These calculated values have been blurred a little, so none is exact.

If approximate r2SCAN with HSE06 band edges is used for Ti3Ir on top of germanium(111) (remark: this method failed its lab check), the resulting electron barrier is about -0.1 eV.
Our approximate r2SCAN+rVV10 with HSE06 band edges estimate of the hole barrier from the lower sheet into the upper for a vertical tungsten diselenide/ZrSeS heterostructure of monolayers (remark: this method failed a lab check: barrier for holes) is about -0.92 eV.
The predicted conduction offset (film less substrate) for LaAsTe(100) with a rhombohedral gallium oxide (0001) overlayer, using approximate r2SCAN+rVV10 with HSE06 band edges, is -0.13 eV.
[approximate HSE06 hybrid DFT] The transition level above valence band (+2/0) for the H–N complex (H_i–N_i) in monoclinic HfO2 (remark: H_i–N_i can rearrange into a lower defect) is 1.75 eV.
In the approximate r2SCAN meta-GGA description of vacancy-mediated Pd diffusion on the Ag sublattice in cubic Ag (Fm-3m, No. 225, fcc), the vacancy formation energy is about 1.40 eV.
The predicted segregation energy (from the interior of InP) for interfacial C occupying As or P lattice sites in the In0.5Al0.5As/InP(001) heterostructure (1.43×10¹⁴ per cm²), using approximate HSE06 hybrid DFT, is -0.27 eV.
For monolayer MoS2 on Ir(111), the unrelaxed work of separation expected from approximate r2SCAN+rVV10 is 1.65 J/m².
Density functional theory with approximate HSE06 hybrid DFT puts the transition level below conduction band (+2/+1) for Ga on Hf's site next to Ti on Hf's site in HfZrO4 (Pc, an ordered alloy) (remark: the host may rearrange around Ga_Hf–Ti_Hf(+1); the host may rearrange around Ga_Hf–Ti_Hf(+2)) at about 5.4 eV.
Applied to the C–Si complex (C_O–Si_Hf) in orthorhombic HfO2 (Pca21, No. 29), approximate r2SCAN meta-GGA gives the metastable transition level above valence band (+5/+4) as -0.18 eV.
With the approximate dielectric-dependent hybrid + spin-orbit coupling functional, the hole barrier from the first layer into the second for the β-AlIn0.25Ga0.75O3/β-Ga2O3 heterojunction on β-Al0.25Ga1.75O3(−201) (remark: this method failed a lab check: barrier for holes) works out to -0.14 eV.
We consider the P–P complex (P_Ge–P_Si) in zinc blende SiGe (an ordered alloy) (remark: P_Ge–P_Si can rearrange into a lower defect; P_Si(+1) can rearrange into a lower defect), for which the approximate HSE06 hybrid DFT binding energy (positive if they attract) (between neutral defects) is about 0.4 eV.
With the approximate r2SCAN meta-GGA functional, the migration barrier (within the (0 0 1) plane) for vacancy-mediated Te diffusion on the Si sublattice in hexagonal SiC (P63mc, No. 186, 4H, charge state -2) works out to about 4.1 eV.
Next is vacancy-mediated Al diffusion on the Ti sublattice in hexagonal Ti (P63/mmc, No. 194, hcp), where approximate r2SCAN meta-GGA puts the vacancy formation energy at 2.51 eV.
